Estimated by a model fitted to DFT

Hf0.5Zr0.5O2 in hafnia's polar orthorhombic form, with Hf and Zr in alternate (001) planes, Ba on Zr's site next to interstitial Mn
functional: ML-predicted HSE06
energy released by the reaction Ba_Zr(-2) + Mn_i(+3) → Ba_Zr–Mn_i(+1): 1.61 eV

4H-SiC, one Na atom in an interstitial position with C at a site normally held by Si as its nearest neighbour
functional: ML-estimated HSE06
binding energy when E_F lies at the conduction band's bottom: 0.67 eV

rock-salt MgO, Ti_Mg-Cr_i pair
functional: surrogate HSE06
reaction energy gain for Ti_Mg(+1) + Cr_i(+1) → Ti_Mg–Cr_i(+2): 0.02 eV

wurtzite ZnO, Fe at an interstitial site directly beside the Zn_i defect
functional: ML-HSE06
binding energy (positive if they attract) (Fermi level at the conduction band's bottom): 0.45 eV

wurtzite AlN, Al vacancy as a nearest neighbour of the Sb-on-Al substitution
functional: estimated HSE06
binding energy associated with Sb_Al(0) + v_Al(-3) → Sb_Al–v_Al(-3): 0.75 eV

HfSiO4 [I41/amd], In at a Hf site next to a Mn_Hf substitution
functional: estimated HSE06
binding energy (positive if they attract) (In_Hf(-1) + Mn_Hf(-2) → In_Hf–Mn_Hf(-3)): -0.64 eV

sinoite (Si2N2O), nearest-neighbor pair of a Ta atom occupying a Si site and In on the Si site
functional: ML-HSE06
complex binding energy, In_Si(0) + Ta_Si(+1) → In_Si–Ta_Si(+1): 0.38 eV

beta-Ga2O3, F on the O site paired with Y substituting for Ga
functional: surrogate HSE06
fixed-charge binding energy for F_O(+1) + Y_Ga(0) → F_O–Y_Ga(+1): 0.16 eV

alpha-quartz SiO2, nearest-neighbour pair of Fe occupying one Si site and F at an interstitial site
functional: ML-HSE06
binding energy at E_F = the conduction band's bottom: -0.86 eV

zinc-blende GeSi, germanium-site bromine adjacent to germanium-site vanadium, an ordered alloy
functional: surrogate HSE
binding energy (positive if they attract) (Br_Ge(+1) + vanadium_Ge(+1) → Br_Ge–vanadium_Ge(+2)): 0.74 eV

beta-Si3N4 [P63/m], La on Si's site next to interstitial Cr
functional: ML-HSE06
complex binding energy for total charge -2: 0.11 eV

zinc-blende CdTe [F-43m], first-neighbour pair formed by I substituting for Te and one Sb atom in place of a host Cd atom
functional: ML-predicted HSE06
binding energy for E_F pinned at the conduction band's bottom: 0.06 eV

zinc-blende ZnS [F-43m], nearest-neighbor pair of a lutetium atom occupying a zinc site and substitutional lanthanum on the zinc sublattice
functional: estimated HSE06
neutral binding energy: 0.7 eV

rhombohedral LaAlO3 [R-3c], Cu on Al's site next to Sc on Al's site
functional: estimated HSE06
binding energy for E_F pinned at the conduction band's bottom: 0.08 eV

monoclinic HfO2, extra, interstitial iron atom next to an extra, interstitial oxygen atom
functional: estimated HSE06
fixed-charge binding energy (q = -2): 0.36 eV

anatase TiO2 [I41/amd], single Na atom replacing Ti adjacent to N at an interstitial site
functional: estimated HSE06
binding energy (positive if they attract) (between neutral defects): 3.58 eV

zinc-blende GaAs, Mg_Ga-Ti_Ga complex
functional: estimated HSE06
binding energy when E_F lies at the conduction band's bottom: 0.04 eV

fluorite CaF2, nitrogen replacing a fluorine atom paired with zinc substituting for calcium
functional: estimated HSE06
pair binding energy at total charge 0: 1.14 eV

monoclinic ZrO2 [P21/c], Nb on Zr's site next to Nb on Zr's site
functional: ML-estimated HSE06
fixed-charge binding energy for Nb_Zr(-1) + Nb_Zr(0) → Nb_Zr–Nb_Zr(-1): 0.15 eV

wurtzite GaN, Zr on the Ga site beside a Sc_Ga substitution
functional: ML-HSE06
charge-conserving binding energy for Sc_Ga(0) + Zr_Ga(+1) → Sc_Ga–Zr_Ga(+1): 0.09 eV

zinc-blende GaSb, vacancy on the Sb sublattice and C at a site normally held by Sb on neighbouring sites
functional: ML-predicted HSE06
energy gain upon C_Sb(-1) + v_Sb(+1) → C_Sb–v_Sb(0): 0.45 eV

rutile GeO2, single Be interstitial paired with Na occupying one Ge site at nearest-neighbour distance
functional: ML-predicted HSE06
stabilization energy of the pair in Na_Ge(-3) + Be_i(+2) → Na_Ge–Be_i(-1): 3.27 eV

zinc-blende InP [F-43m], single P vacancy with the N_P substitutional defect as its nearest neighbour
functional: ML-predicted HSE06
energy released by the reaction N_P(0) + v_P(-1) → N_P–v_P(-1): 0.16 eV

rutile SnO2, complex of Cd at a Sn site and a missing O atom
functional: estimated HSE06
binding energy associated with Cd_Sn(0) + v_O(+2) → Cd_Sn–v_O(+2): 1.07 eV